CaPdRh (Pnma) | ML-r2SCAN | reflectance at 633 nm: 60.5 %